1. Rb₂Tl₂Ag₃BiBr₁₂ (P2₁), (001) face: ML-r2SCAN+rVV10 ionization energy 6.15 eV
2. Cs₁₀Rb₂Na₃Fe₅F₃₀ (Fm3̄m), (110) face: ML-r2SCAN+U ionization energy 5.92 eV
3. sodium hafnate (Na₂HfO₃) (C2/m), (101̄) face: ML-r2SCAN meta-GGA ionization energy 5.10 eV
4. Mg₃ZnTi₄O₁₂ (R3), (022̄1) face: ML-r2SCAN meta-GGA ionization energy 7.02 eV